ML-r2SCAN on a learned potential's paths predicts that nitrogen interstitial migration in monoclinic NaN3 (ion charge: 3, path: the easiest) has a migration barrier of 0.33 eV.